{"formula": "In0.125Al0.875N–In0.25Ga0.75N heterointerface, pseudomorphic on GaN(0001)", "xc": "ML-HSE06 with spin–orbit coupling", "remark": "this method failed a lab check", "conduction band offset (second layer relative to the first layer) [eV]": -1.29}
{"formula": "Cs3PbBi2", "sg": "Ibam", "case": "(010) surface", "xc": "ML-r2SCAN+rVV10", "work function Φ [eV]": 1.98}
{"formula": "P4/nmm HfSiS(001) on Pnma SrZrO3(010)", "xc": "ML-r2SCAN+rVV10 with HSE06 band edges", "remark": "this method failed a lab check", "electron barrier height [eV]": 3.11}
{"formula": "Sr2Mn3Sb2O2", "sg": "I4/mmm", "xc": "ML-DFT (r2SCAN)", "bulk modulus B_0 [GPa]": 64}
{"formula": "crystalline Mo3TiN4/Al2O3 stack", "xc": "ML-DFT (r2SCAN)", "remark": "a learned potential made the glass", "unrelaxed W_sep [J/m^2]": 1.44}
{"formula": "amorphous yttrium silicon oxide (Si/(Y+Si) = 0.45)", "xc": "ML-r2SCAN with HSE06's shift", "remark": "a learned potential made the glass; this method failed a lab check", "estimated Tauc-plot optical bandgap [eV]": 6.16}
{"formula": "RbCu2VTe4", "sg": "Ama2", "xc": "ML-hybrid DFT (HSE06)", "high-frequency dielectric constant ε_∞": 7.50}
{"formula": "SrPdAu", "sg": "P-6m2", "xc": "ML-DFT (r2SCAN)", "unscreened plasma frequency [eV]": 4.76}
{"formula": "LuCoGeO5(100) surface", "sg": "Pbam", "xc": "ML-DFT (r2SCAN)", "ionization energy [eV]": 5.57}
{"formula": "MgNbSb2MoSe8", "sg": "Pmmn", "xc": "ML-r2SCAN+rVV10 and PBEsol+U", "static ε_r": 28.5}
{"formula": "Ta4Zn3Cd3O16", "sg": "P4/mmm", "xc": "ML-DFT (r2SCAN)", "remark": "without LO-TO splitting", "highest phonon wavenumber at q = 0 (without LO–TO splitting) [1/cm]": 848}
{"formula": "Tl5Te2AuF2", "sg": "P4/mmm", "xc": "ML-r2SCAN+rVV10", "ΔH_f [eV atom⁻¹]": -0.88}